Calculated results with some random noise added

Q: What does approximate HSE06 give for the W_In-Zr_In pair in bixbyite In2O3 (Ia-3)?
A: The Fermi-level-dependent binding energy at the conduction band's bottom is -0.41 eV.

Q: What does approximate HSE06 give for a nearest-neighbor pair of a Si_N substitution and Mg in place of one Si atom in β-Si3N4?
A: The energy of the +1/0 transition below the conduction band bottom is 2.87 eV.

Task: estimate the approximate HSE06 result for F at a site normally held by N adjacent to substitutional Ge on the Ga site in hexagonal GaN.
Answer: E_C − ε(+3/+1) 1.77 eV

Q: What does approximate HSE06 give for the 1NN complex of C occupying one O site with substitutional N on the O site in polar orthorhombic HfO2?
A: The thermodynamic charge transition level (+3/+1) from the valence band is 3.17 eV.

Task: estimate the approximate HSE06 result for the H interstitial in the first coordination shell of the Al monovacancy in rhombohedral perovskite LaAlO3 (remark: the host may rearrange around v_Al–H_i(0)).
Answer: E_B (neutral) 6.87 eV

Task: estimate the approximate HSE06 result for substitutional Sb on the Si sublattice beside Pt on the Si site in diamond cubic Si (Fd-3m).
Answer: transition level for +1/0 relative to the VBM -0.33 eV

Task: estimate the approximate r2SCAN result for S migration by the interstitial mechanism in ZrO2 (P21/c) (monoclinic, charge -2) (remark: r2SCAN's barrier changed by +0.90 eV from the smaller supercell to the larger, so it may not be converged in the cell's size; The r2SCAN search in 240 sites also met a path whose top is at only about 1.1 eV).
Answer: rate-limiting migration barrier (within the (1 0 0) plane) 2.25 eV

Q: What does approximate HSE06 give for a nearest-neighbor pair of a Te_As substitution and a Te_As substitution in B3 AlAs (remark: the host may rearrange around Te_As–Te_As(0))?
A: The reaction energy gain for Te_As(+1) + Te_As(+1) + 2 e⁻ → Te_As–Te_As(0) is -0.21 eV.

Q: What does approximate HSE06 give for substitutional S on the O site adjacent to a single C atom replacing Si in α-quartz SiO2 (remark: C_Si–S_O can rearrange into a lower defect; the host may rearrange around C_Si–S_O(+2))?
A: The binding energy (positive if they attract) (C_Si(+1) + S_O(+1) → C_Si–S_O(+2)) is 1.97 eV.

Q: What does approximate HSE06 give for a vacancy of O next to a vacancy of Zr in HfZrO4 (Pc) (an ordered alloy) (remark: the host may rearrange around v_O–v_Zr(0); v_Zr(0) can rearrange into a lower defect; the host may rearrange around v_Zr(0); v_Zr can rearrange into a lower defect)?
A: The neutral complex dissociation energy is 7.15 eV.

Q: What does approximate HSE06 give for the La_Ca substitutional defect as a nearest neighbour of one F atom in an interstitial position in fluorite CaF2?
A: The thermodynamic +1/0 level above the valence band is 0.95 eV.

Q: What does approximate HSE06 give for the Hf_La-Sr_La pair in hexagonal La2O3 (P-3m1)?
A: The (-1/-2) level measured from the valence band maximum is 4.85 eV.

Task: estimate the approximate HSE06 result for a vacant C site beside substitutional N on the C sublattice in 4H-SiC.
Answer: neutral complex dissociation energy 1.75 eV

Task: estimate the approximate r2SCAN result for Ga(Ge) diffusing via V(Ge) in the -5 charge state in GeO2 (P42/mnm) (rutile) (remark: The guest and the vacancy have formal charges of one sign, so they may repel, and be kept together only by the definition).
Answer: kinetic barrier to long-range diffusion (along [1 -1 0]) 2.65 eV

Q: What does approximate HSE06 give for an interstitial H atom adjacent to Cl at a site normally held by Se in bulk 2H-WSe2?
A: The 0/-1 level below the conduction band minimum is -0.48 eV.

Q: What does approximate HSE06 give for a complex of one O atom in an interstitial position and Zr at a site normally held by Y at nearest-neighbour separation in bixbyite Y2O3?
A: The binding energy of the complex formed via Zr_Y(+1) + O_i(0) → Zr_Y–O_i(+1) is -0.09 eV.